ML estimates for possibly hypothetical materials

formula, symmetry, method, remark, result
TiMnFe2CoO7, R-3, ML-r2SCAN+U, without LO-TO splitting, top optical phonon 666 cm⁻¹
amorphous Si81Sc19 oxynitride with 21% N, -, ML-r²SCAN, a learned potential made the glass, formation energy -2.59 eV/atom
single-layer SnSe contacted by As(0001), -, ML-r2SCAN+rVV10 with HSE06 band edges, this method failed a lab check, electron barrier 1.03 eV
C2/m CoGe(110)/I4/mmm Ca₄P₂O(101), -, ML-r2SCAN+rVV10, this method failed a lab check, work of separation 1.81 J/m²